A fitted model's guesses for known or invented materials:

compound, space group, system, functional, remark, transition level below conduction band (+1/0) [eV]
MgZnSn2As4, I-4, Al on Mg's site, ML-HSE06, further charges may be stable, 0.00
Cd2GeSiAs4, I-4, Sb on Ge's site, ML-HSE06, further charges may be stable, 0.00
BeSiAsP, Cc, Ni substituting for Be (Ni_Be), ML-r²SCAN with HSE06 band edges, further charges may be stable, 1.48
Ta2BaSi4O14, C2/m, O self-interstitial (O_i), ML-DD-RSH-CAM, further charges may be stable, 4.81
calcium monofluorophosphate, P2_1/c, Sb substituting for Ca (Sb_Ca), ML-HSE06, further charges may be stable, 3.05
AlMg2AgSe4, I-42m, vanadium substituting for Mg, ML-r²SCAN+rVV10 with HSE06 band edges, further charges may be stable, 1.69
ordered CuIn0.5Ga0.5TeSe, C2, O substituting for Ga (O_Ga), ML-HSE06, further charges may be stable, 0.80
Ba3Ga3Ge2TaO14, P321, Ba-site vacancy (V_Ba), ML-HSE06, further charges may be stable, 4.29
barium hexaselenohypodiphosphate, P2_1/c, Cl substituting for Se (Cl_Se), ML-r²SCAN+rVV10 with HSE06 band edges, further charges may be stable, 1.76
Sr4SbAsO, I4mm, Er substituting for Sr (Er_Sr), ML-r²SCAN+rVV10 with HSE06 band edges, further charges may be stable; 4f levels left out, 0.02
lanthanum orthoantimonate, I4_1/a, Sb self-interstitial (Sb_i), ML-DD-RSH-CAM, further charges may be stable, 1.68
scandium oxychloride, Pmmn, Se substituting for Cl (Se_Cl), ML-HSE06, further charges may be stable, 3.97
ordered In0.875Ga0.125P, F-43m, Zn substituting for Ga (Zn_Ga), ML-HSE06, further charges may be stable, 1.48
Ba3Nb2O18P4, P-1, F substituting for O (F_O), ML-r²SCAN with HSE06 band edges, further charges may be stable, 1.39
Cu2SiS3, Cmc21, P on Si's site, ML-r²SCAN with HSE06 band edges, further charges may be stable, 1.73
SnMgCu2Te4, I-42m, Zn substituting for Cu (Zn_Cu), ML-HSE06, further charges may be stable, 0.02
ordered In0.5Al0.5N, Pna2_1, Ga in an interstitial position (Ga_i), ML-DD-RSH-CAM, further charges may be stable, 0.10
CaCdTe2, P-421m, Cd on Te's site, ML-r²SCAN with HSE06 band edges, further charges may be stable, 0.74
BaRa2Gd6F24, P-62m, interstitial Ra, ML-r²SCAN with HSE06 band edges, further charges may be stable, 1.05
keutschite (Cu2AgAsS4), -, Sn substituting for As (Sn_As), ML-HSE06, further charges may be stable, 1.06
SiSeS, P21/c, Br on S's site, ML-HSE06, further charges may be stable, 1.57
Rh6WO12, R-3, Cr on Rh's site, ML-r²SCAN with HSE06 band edges, further charges may be stable, 1.56
SrAgScTe3, Pnma, interstitial Ag, ML-r²SCAN with HSE06 band edges, further charges may be stable, 0.05
CdCu2SiTe4, I-42m, Fe substituting for Cu (Fe_Cu), ML-r²SCAN+rVV10 with HSE06 band edges, further charges may be stable, 0.59